Rough figures, taken from calculations and perturbed at random.

[approximate r2SCAN+rVV10 with HSE06 band edges] The conduction band discontinuity ΔEc (positive if higher in AlSb) for F-43m AlSb(110) on C2/c Nb2O5(100) is about 0.54 eV.
The conduction band discontinuity ΔEc (positive if higher in Ca₂Si) that approximate r2SCAN+rVV10 with HSE06 band edges assigns to Pnma Ca2Si(001) on R-3m CdCN2(01-12) is about -1.23 eV.
The value we adopt for the approximate r2SCAN+rVV10 with HSE06 band edges conduction band discontinuity ΔEc (positive if higher in RbPrSe₂) of a rhombohedral RbPrSe₂(10-14)/marcasite-type OsSb₂(110) heterostructure (remark: 4f levels left out) is about 0.54 eV.
Our approximate r2SCAN+rVV10 with HSE06 band edges estimate of the conduction band discontinuity ΔEc (positive if higher in LuPO₄) for a tetragonal LuPO₄(100)/cubic InAs(110) heterostructure is 4.11 eV.
The entry for a tetragonal CuGaSe₂(110)/orthorhombic MoO₃(100) heterostructure records the approximate r2SCAN+rVV10 with HSE06 band edges conduction band discontinuity ΔEc (positive if higher in CuGaSe₂) as 0.63 eV.
With approximate r2SCAN+rVV10 with HSE06 band edges, the conduction band discontinuity ΔEc (positive if higher in Bi₂TeO₆) for an orthorhombic Bi₂TeO₆(010)/scheelite-type SrZnF₄(001) heterostructure is -3.4 eV.
